Calculated results with some random noise added

approximate hybrid DFT (HSE06) gives the C-Ti pair (C_{O}–Ti_{Hf}) in ferroelectric orthorhombic HfO2 (remark: the host may rearrange around C_O–Ti_Hf(+6); C_O–Ti_Hf(+6) may not be converged; the host may rearrange around C_O(+6); C_O(+6) may not be converged) a pairing energy for (C_{O}–Ti_{Hf})^{••••••} formed from C_{O}^{••••••} + Ti_{Hf}^{×} (energy released on pairing) of 1.1 eV.